ML-r2SCAN meta-GGA gives PtGe8(0001) (space group P-3m1) a work function φ of 4.74 eV.